Calculated results with some random noise added

WSe2 (space group P63/mmc), Hf interstitial in the +2 charge state, bulk 2H, unpaired electrons: 2
functional: approximate r2SCAN
remark: r2SCAN's barrier changed by -0.15 eV from the smaller supercell to the larger, so it may not be converged in the cell's size
diffusion barrier (within the (0 0 1) plane): 0.74 eV

GaP, vanadium diffusing interstitially, net charge 0, unpaired electrons: 5
functional: approximate HSE
3D migration barrier: 0.28 eV